A fitted model's guesses for materials that may not exist.

When Mg on B's site in Al2Sn(BO3)2F2 (space group I41/amd) is calculated with ML-HSE06 (remark: further charges may be stable), the acceptor level (-1/0) above Ev is 1.08 eV. We ran ML-PBE0 on P on O's site in Gd2O3 (space group P-3m1) (remark: further charges may be stable) and found that its acceptor level (-1/0) above Ev is 2.79 eV. When Zr on La's site in LaSc3O6 (space group Ia-3) is calculated with ML-HSE06 (remark: further charges may be stable), the acceptor level (-1/0) above Ev is 4.85 eV. We ran ML-r2SCAN with HSE06 band edges on Mn_Sn in BeZnSn2As4 (space group I-4) (remark: further charges may be stable) and found that its acceptor level (-1/0) above Ev is 0.22 eV. We ran ML-r2SCAN with HSE06 band edges on N_O in inverse spinel Zn2SnO4 (space group P4_122) (remark: further charges may be stable) and found that its acceptor level (-1/0) above Ev is 1.92 eV. We ran ML-r2SCAN with HSE06 band edges on V_Ba in Ba4SiP4 (space group P-43n) (remark: further charges may be stable) and found that its acceptor level (-1/0) above Ev is 0.28 eV. We ran ML-HSE06 on Mg_Y in YOF (space group P2_1/c) (remark: further charges may be stable) and found that its acceptor level (-1/0) above Ev is 0.88 eV. We ran ML-r2SCAN with HSE06 band edges on C_N in Zn2VN3 (space group Cmc2_1) (remark: further charges may be stable) and found that its acceptor level (-1/0) above Ev is 0.82 eV. We ran ML-DD-RSH-CAM on Mg_Zn in ZnSeO4 (space group Pnma) (remark: further charges may be stable) and found that its acceptor level (-1/0) above Ev is 5.80 eV. We ran ML-r2SCAN with HSE06 band edges on Al_Si in Si (space group P6_3/mmc) (remark: further charges may be stable) and found that its acceptor level (-1/0) above Ev is 0.03 eV. We ran ML-r2SCAN with HSE06 band edges on C_O in A-type Dy2O3 (remark: further charges may be stable; 4f levels left out) and found that its acceptor level (-1/0) above Ev is 2.81 eV. When V_Ga in Ga3LiO6 (space group P-1) is calculated with ML-r2SCAN with HSE06 band edges (remark: further charges may be stable), the acceptor level (-1/0) above Ev is 1.79 eV. When S_H in Ba3H2Si2O6 (space group P3) is calculated with ML-HSE06 (remark: further charges may be stable), the acceptor level (-1/0) above Ev is 3.13 eV. When Fe_Mg in MgZn2S3 (space group Imm2) is calculated with ML-HSE06 (remark: further charges may be stable), the acceptor level (-1/0) above Ev is 3.32 eV. We ran ML-r2SCAN with HSE06 band edges on V_Na in Na5Ho4Si4O16F (space group I-4) (remark: further charges may be stable; 4f levels left out) and found that its acceptor level (-1/0) above Ev is 1.37 eV. When F vacancy in RbHfF5 (space group Cmce) is calculated with ML-HSE06 (remark: further charges may be stable), the acceptor level (-1/0) above Ev is 8.32 eV.